Surrogate-model predictions for real and hypothetical materials (not simulated directly).

Task: estimate the ML-r2SCAN+rVV10 with HSE06 band edges result for cubic NiAl(110) on top of tetragonal Ba₂HfS₄(001) (remark: this method failed a lab check).
Answer: barrier height Φ_Bn -0.6 eV

Task: estimate the ML-r2SCAN+rVV10 result for NbSe₂/1L-TiS₃.
Answer: energy per unit area to separate the interface into unrelaxed slabs 0.3 J m-2

Task: estimate the ML-r2SCAN+rVV10 result for cubic NdSe(100)/tetragonal Mo₂B(211) (remark: this method failed a lab check).
Answer: ideal work of separation 2.1 J m-2

Task: estimate the ML-r2SCAN+rVV10 result for Rb3LaAs2O8 (P21).
Answer: formation energy per atom -2.3 eV per atom

Task: estimate the ML-DFT (r2SCAN) result for Zr₅Si₃/O-terminated diamond(111).
Answer: γ_int -5.5 J m-2

Task: estimate the ML-DFT (r2SCAN) result for the neutral Ni vacancy in Ni₄Pd₅Pt₂Rh₅ (I4/mmm, No. 139) (Ni-rich).
Answer: E_form 1.4 eV

Task: estimate the ML-hybrid DFT (HSE06) result for the Au vacancy in Cs₈AuIn₈Ga₃ (R-3c, No. 167) (remark: further charges may be stable).
Answer: (+1/0) thermodynamic transition level above the valence band edge 0.6 eV

Task: estimate the ML-DFT (r2SCAN) result for the neutral La vacancy in LaCu₉Zn₂ (I4₁/amd, No. 141) (La-rich).
Answer: E_form 3.9 eV